# Neural-network predictions for real and hypothetical materials

Fe7 Mn5 (P-3m1, trigonal) by ML-r²SCAN -> plasma frequency 3.2 eV
ZnS(001)–ErAu interface by ML-r²SCAN -> interface energy -1.2 J/m²